Estimates, from a fitted model

# ML-estimated modulus of compression [GPa]; ML-estimated elastic modulus [GPa]
H2Co = 140 170
Ba6Mg4Si4H2O11 = 65 110
Rb2GePd3S5 = 22 28
KSmSe2 (R-3m) = 38 58
Ho2Zr2S7 = 80 100
O9Sc2Te2 = 160 220
CdAs2S4 = 24 34
Mg3As2O8 = 80 120
Ta-Al-Ru compound TaAlRu = 220 240
strontium monocarbide = 34 40
Cl0.539Nb3Se0.2Te3.8 = 63 90
sodium beryllium fluoride Na3BeF5 (P4/ncc) = 39 51
lead chromium rhenium oxide Pb2CrReO6 = 140 160
CoH2NO5 = 32 46
BaH4RuO5 = 43 55
scandium carbide ScC2 = 130 150
cobalt iron aluminum oxide Co0.1Fe2.31Al0.36O4 = 200 190
Si2Pd5P3 = 140 120
Pr2SO6 = 110 110
scandium ruthenium germanide ScRu4Ge12 = 140 190
rubidium fluoride RbF3 = 17 19
Co0.74Fe0.18Mg0.08In0.8Al1.2O4 = 190 200
NdNbTe4 = 44 55
SiFS = 14 25